# Predictions of a model fitted to DFT for possibly hypothetical materials (not simulated directly)

We ran ML-r²SCAN+rVV10 with HSE06 band edges on Ru(0001) on a zircon-type YVO₄(110) substrate and found that its electron barrier height is 0.52 eV. When hexagonal PtSb(101̄0) on top of trigonal MgCl₂(0001), fit 2 is calculated with ML-r²SCAN+rVV10 (remark: this method failed a lab check), the work of separation is 0.21 J/m². We ran ML-r2SCAN on Hf3Mn2BiRh3W9 in Fmm2 and found that its bulk elastic modulus is 216 GPa. When trigonal YIn₂N₃ (yttrium indium nitride) in P3̄m1, no. 164 is calculated with ML-GW (G0W0 from r²SCAN), the predicted band gap Eg is 1.90 eV. When melt-quenched amorphous 70.9Ga₂O₃·29.1ZnO is calculated with ML-r²SCAN+rVV10 (remark: a learned potential made the glass), the Young's modulus (Y) is 109 GPa. When a (0 2 1)-oriented orthorhombic Sc-Rh-Al compound Sc₅Rh₂Al₄ surface in Pbam, no. 55 is calculated with ML-r2SCAN, the γ_surf is 1.64 J/m². We ran ML-r²SCAN+rVV10 on Mg(0001) on a rock salt-type KBr(110) substrate (remark: this method failed a lab check) and found that its work of separation is 0.26 J/m². When a Se vacancy (V_{Se}) in tetragonal Hg₂Cd₂BeSe₅ (mercury cadmium beryllium selenide) in I4̄m2, no. 119 (at the allowed chemical potentials that minimize its formation energy) is calculated with ML-r²SCAN+rVV10 with HSE06 band edges (remark: further charges may be stable), the formation energy with the Fermi level at midgap is 0.85 eV. When a (1 1 1)-oriented orthorhombic Ti-Al compound TiAl surface in Pnma, no. 62 is calculated with ML-RPBE, the RPBE ΔE_ads(*H) is -0.71 eV. We ran ML-r²SCAN+rVV10 with HSE06 band edges on an orthorhombic Na₂PtO₂(011)/hexagonal WS₂(0001) heterostructure and found that its hole barrier from the film into the substrate is 0.40 eV. We ran ML-r²SCAN+U on monoclinic CuZn₃Nd₈Se₄S₁₂ in P2₁, no. 4 and found that its bulk elastic modulus is 67 GPa. We ran ML-r²SCAN+D3 on melt-quenched amorphous Sb₇Te₁₂Se₈₁ (remark: a learned potential made the glass) and found that its energy of formation is 0.06 eV per atom. When V_{B} migration in tetragonal BPSe₄ in I4̄, no. 82 (ion charge: 2, path: the easiest) is calculated with ML-r²SCAN+rVV10 on a learned potential's paths, the E_mig is 1.47 eV. We ran ML-r2SCAN on tetragonal HfP₂ (hafnium phosphide) in I4/mcm, no. 140 and found that its bulk elastic modulus is 138 GPa. When rhombohedral NaErS₂(0001) on top of cubic BaO(100) is calculated with ML-r²SCAN+rVV10 (remark: this method failed a lab check), the work of separation is 0.64 J/m². We ran ML-r²SCAN with HSE06 band edges on Cl on O's site in Cs2NaP3O6S3 in P213 (in the growth that favours it most) (remark: further charges may be stable) and found that its formation energy with the Fermi level at midgap is 1.66 eV.